Task: estimate the ML-r2SCAN+rVV10 result for the (0001) face of magnesium telluride (MgTe) [P63/mmc] (from the bulk band edges).
Answer: ionization energy 5.5 eV